A fitted model's guesses for possibly hypothetical materials (not calculations):

AlGaSc₄O (space group Cmcm), neutral missing oxygen atom (VO), O-rich limit by ML-r2SCAN meta-GGA => formation energy 6.5 eV